# Properties predicted by machine learning for known or invented materials (not simulated directly)

SnInAlOx glass (Sn:In:Al = 37:36:27); ML-r2SCAN+rVV10 (remark: a learned potential made the glass); density: 6.0 g/cm³
BeHf2O5 (Cmcm), V_{O}; ML-hybrid DFT (HSE06) (remark: further charges may be stable); transition level above valence band (+1/0): 4.4 eV
LiGaO2(010) with a Pd(001) overlayer; ML-r2SCAN+rVV10 with HSE06 band edges; electron barrier: 2.1 eV
film of SrMg2Sb2(10-11) on AgScO2(01-12), lattice match 2; ML-r2SCAN+rVV10 with HSE06 band edges; valence offset (film less substrate): 2.4 eV
Tl2HfO3(010) (Cmcm), from the bulk band edges; ML-hybrid DFT (HSE06); ionization potential: 5.2 eV
Ho2Ta3Ti18Zn15Pt(010) (C222); ML-DFT (r2SCAN); work function: 3.9 eV
Li10ZnP4 (P-43m); ML-GW (G0W0 from r2SCAN); estimated band gap: 2.6 eV
Na2Sn2Te3(100) (P213); ML-r2SCAN+rVV10; ionization potential: 4.6 eV
LuScSi2O7 (P3m1); ML-DFT (r2SCAN); hole mass: 3.0 m_e
ScZrGe2 (Amm2); ML-r2SCAN+rVV10; estimated band gap: 0.0 eV
Ni7PtSi8(010) (P-1); ML-DFT (r2SCAN); work function: 4.8 eV
amorphous Si53Sr47 oxynitride with 40% N; ML-DFT (r2SCAN) (remark: a learned potential made the glass); formation energy: -2.3 eV/atom
Cu2Al2SeS3 (C2), Al on Cu's site; ML-r2SCAN with HSE06 band edges (remark: further charges may be stable); transition level above valence band (+1/0): 1.8 eV
Cu2ZnSiTe2Se2 (C2), (100) surface; ML-RPBE; adsorption energy of H by RPBE: 1.0 eV
Sc6Ga2Sn(010) (Immm); ML-DFT (r2SCAN); surface energy: 1.3 J/m²
ScAg4 in contact with InGaAs2(001); ML-DFT (r2SCAN); interface energy: 0.2 J/m²
Li18Ta17ReO36 (Amm2); ML-hybrid DFT (HSE06); estimated band gap: 1.9 eV
amorphous Be2La2O5 on GaAs; ML-r2SCAN with hybrid band edges (remark: a learned potential made the glass; this method failed a lab check); electron barrier: 2.3 eV
Si-Al-La-O-N glass (cation ratio Si:Al:La = 44:33:23, N/(N+O) = 0.34); an ML model of a learned potential; density: 3.9 g/cm³
Cu2HgGeS4 (Pmn21), Cl_{i}; an ML model of the study of a defect (r2SCAN, against HSE06's band edges) (remark: further charges may be stable); defect's formation energy in mid-gap, under the growth that favours it: 2.9 eV
F-43m CdSe(111)A on Pnma YCrO3(001); ML-r2SCAN+rVV10 with HSE06 band edges; valence offset (film less substrate): 0.8 eV
C3H9N3O2 (P212121), (110) surface; ML-DFT (r2SCAN); surface energy: 0.1 J/m²
Tl solute in hcp Co at 900 K; ML-DFT (r2SCAN); free energy of segregation to grain boundaries: -0.8 eV
CuPt2S4 (P2/m), F_{S}; ML-r2SCAN with HSE06 band edges (remark: further charges may be stable); transition level above valence band (+1/0): 0.8 eV